Machine-learning estimates, not calculations

[estimated r2SCAN+rVV10] NiSi(001) [Pnma]/Cu(100) [Fm-3m]: work of separation W_sep = 3.17 J m-2
[estimated r2SCAN+rVV10] P4/mmm MnPt(110) on I4/mcm Zr2Si(211): work of separation W_sep = 3.88 J m-2